A fitted model's guesses for real and hypothetical materials:

Calculations on the Rb2HgO2(001) (I4/mmm)/BaSnO3(100) (Pm-3m) heterointerface with ML-r2SCAN+rVV10 with HSE06 band edges yield a valence band offset of Rb2HgO2 with respect to BaSnO3 of -0.63 eV. Calculations on Ca3ScAlPd3O12 in Pmn21 with ML-DFT-r2SCAN yield a r2SCAN-calculated ε_inf of 7.30. Calculations on the (201) surface of ZrN2O5 in C2/m with ML-DFT-r2SCAN yield an ionization potential (IP) of 7.28 eV. With ML-r2SCAN+rVV10, we obtain for Mg4In3Cu4BiTe12 in I41/a an effective hole mass of 1.05 m_0. With ML-r2SCAN+rVV10, we obtain for a-Ta16W9.1Zr2.5O72.4 (remark: a learned potential made the glass) a Young's modulus of 65 GPa. With ML-HSE06+D3, we obtain for Rb2LiAlSb2 in Cmce an estimated band gap of 1.62 eV. With ML-DFT-r2SCAN, we obtain for the (010) surface of VPtCa in Cmcm an E_surf of 0.76 J/m². With ML-r2SCAN+rVV10, we obtain for Fe6Cu2NiH3O12 in R-3m a B_0 of 165 GPa. With ML-r2SCAN with HSE06 band edges, we obtain for the point defect Cu(Mo) in Cu4MoO5 in P42_12 (remark: further charges may be stable) an E(0/-1) - E_VBM of 0.81 eV. With ML-r2SCAN with hybrid band edges, we obtain for amorphous SmTaO4/GaN (remark: a learned potential made the glass; this method failed a lab check; 4f levels left out) a conduction band offset of SmTaO4 with respect to GaN of 1.61 eV. With ML-r2SCAN+rVV10 with HSE06 band edges, we obtain for the PdF4(110) (Fdd2)/MgSe2(100) (Pa-3) heterointerface a valence band offset of PdF4 with respect to MgSe2 of -1.48 eV. Calculations on Tl2Zn(CrO4)2·6H2O in P21/c with ML-DFT-r2SCAN yield an effective hole mass of 5.4 m_0.